ML estimates for real and hypothetical materials (not first-principles results):

crystal, functional, remark, barrier height ΦBn [eV]
Zr3Ir on 3C-SiC(001), ML-r²SCAN with HSE06 band edges, this method failed a lab check, 0.34
AlN (000-1) with a MgIn overlayer, ML-r²SCAN with HSE06 band edges, this method failed a lab check, 1.83
3C-SiC (100) with a Fe overlayer, ML-r²SCAN with HSE06 band edges, this method failed a lab check, 0.42
ZnO (000-1) with a CuS2 overlayer, ML-r²SCAN with HSE06 band edges, this method failed a lab check, 1.21
O-terminated diamond (100) with a Ca2In overlayer, ML-r²SCAN with HSE06 band edges, this method failed a lab check, 4.30
CdTe (001) with a Cr3Ga overlayer, ML-r²SCAN with HSE06 band edges, this method failed a lab check, 0.43
O-terminated diamond (100) with an AuGa2 overlayer, ML-r²SCAN with HSE06 band edges, this method failed a lab check, 3.49
c-BN (110) with a Pd3Sn overlayer, ML-r²SCAN with HSE06 band edges, this method failed a lab check, 2.54
6H-SiC (000-1) with an YNi overlayer, ML-r²SCAN with HSE06 band edges, this method failed a lab check, 1.53
H-terminated diamond (100) with a PdCu overlayer, ML-r²SCAN with HSE06 band edges, this method failed a lab check, 4.87
InAlAs2 (001) with an IrSn2 overlayer, ML-r²SCAN with HSE06 band edges, this method failed a lab check, 0.64
Si (111) with a MoN overlayer, ML-r²SCAN with HSE06 band edges, this method failed a lab check, 0.43